Estimates for ideal, clean interfaces

Compound; Functional; Remark; Result
cubic CoSi(110)/γ-Sr₂GeSe₄(010) interface; ML-predicted r2SCAN+rVV10; this method failed a lab check: work of separation; separation work 0.82 J/m²
P6/mmm YSi2(10-10) on Fm-3m Ag(110); ML-predicted r2SCAN+rVV10; -; separation work 1.8 J/m²
monoclinic CuAl(001)/orthorhombic LaRh(010) interface; ML-predicted r2SCAN+rVV10; -; separation work 2.6 J/m²
P63/mcm Hf5Ge3(10-11) on P4/mmm NbRu(111); ML-predicted r2SCAN+rVV10; -; separation work 4.28 J/m²
rhombohedral BiFeO₃(11-20)/perovskite GdGaO₃(001) interface; ML-predicted r2SCAN+rVV10; -; separation work 3.26 J/m²
Ta(110) on IrO2(100) (rutile structure); ML-predicted r2SCAN+rVV10; this method has passed no lab check, and failed one on pairs that react; ideal work of separation (W_sep) 5.5 J/m²
tetragonal MnIr(101)/grossite CaAl₄O₇(100) interface; ML-predicted r2SCAN+rVV10; this method failed a lab check: work of separation; separation work 1.25 J/m²
Fm-3m Pd(111) on P-62m CaAgAs(10-10); ML-predicted r2SCAN+rVV10; this method failed a lab check: work of separation; separation work 2.81 J/m²